Surrogate-model predictions

Calculations on HfGe₂ (010) deposited on La₂Zr₂O₇ (110) with estimated r²SCAN+rVV10 (remark: this method failed a lab check: work of separation) yield a work of separation of 1.59 J/m². Calculations on Fm-3m Li2Te(110) on C2/m HgCdO2(010) with estimated r²SCAN+rVV10 yield a work of separation of 1.06 J/m². With estimated r²SCAN+rVV10, we obtain for Pnma TlF3(010) on P63mc ZnO(10-10) a work of separation of 0.98 J/m². With estimated r²SCAN+rVV10, we obtain for Li(110) on AlF3(11−20) (rhombohedral trifluoride structure) (remark: this method failed a lab check: a work of adhesion's change between two substrates) a work of separation of 0.98 J/m². Calculations on Sn (101) deposited on Ag₂F (10-10) with estimated r²SCAN+rVV10 yield a work of separation of 1.45 J/m². Calculations on Pmc21 AlInN2(100) [wurtzite (11-20)] on I41/amd TiO2(101) with estimated r²SCAN+rVV10 yield a work of separation of 1.35 J/m². Calculations on ZrGe₂ (001) deposited on MgF₂ (100) with estimated r²SCAN+rVV10 (remark: this method failed a lab check: work of separation) yield a work of separation of 0.5 J/m². Calculations on Nb₄N₅ (001) deposited on RbCl (100) with estimated r²SCAN+rVV10 (remark: this method failed a lab check: work of separation) yield a work of separation of 0.56 J/m².